Machine-learning estimates, not calculations

With surrogate HSE06, we obtain for the C_Ga-Mo_Ga pair in CuAu-I ordered InGaAs2 (an ordered alloy) (remark: shallow levels aren't counted) a transition level above valence band (+2/+1) of 0.26 eV. Calculations on La on Al's site next to interstitial N in wurtzite AlN with ML-HSE06 yield a binding energy, neutral complex from neutral partners of 0.46 eV. With ML-HSE06, we obtain for the F_Se-V_Se pair in bulk 2H-WSe2 (remark: shallow levels aren't counted) a E_C − ε(0/-1) of 0.36 eV. Calculations on the Cu_i-Cu_i pair in monoclinic HfO2 (space group P21/c) with ML-predicted HSE06 (remark: shallow levels aren't counted) yield a location of ε(+4/+3) above the valence band edge of 1.85 eV.